Surrogate-model predictions

Crystal, Space group, Case, Method, Result
cuprite (red copper oxide), -, Zr_Cu–La_Cu pair, ML-estimated HSE06, complex binding energy (positive if bound) for La_Cu^{0} + Zr_Cu^{1+} → (La_Cu–Zr_Cu)^{1+} 0.61 eV
tungstenite (tungsten(IV) sulfide), P63/mmc, Si_W–N_S pair, ML-predicted HSE06, complex binding energy (positive if bound) for neutral pair from neutral constituents 0.09 eV